Surrogate-model predictions

estimated HSE06 gives As on O's site next to Mg on La's site in rhombohedral LaAlO3 (remark: shallow levels aren't counted) a thermodynamic -1/-2 level above the valence band of 2.78 eV.

ML-HSE06 predicts that Fe at a site normally held by Al adjacent to H at an interstitial site in wurtzite AlN (P63mc) has a complex binding energy for total charge -2 of -0.21 eV.